- Pd12ZnHf3 (P4/mmm): ML-r2SCAN meta-GGA lowest free-carrier plasma energy 2.61 eV